Machine-learning estimates, not calculations

cubic Cs (100) deposited on orthorhombic CaTiO3 (010); ML-estimated r²SCAN+rVV10 (remark: this method failed a lab check: work of separation); work of interfacial separation: 0.85 J/m^2
orthorhombic Co2Si (001) deposited on rhombohedral GeTe (11-20); ML-estimated r²SCAN+rVV10 (remark: this method failed a lab check: work of separation); work of interfacial separation: 2.22 J/m^2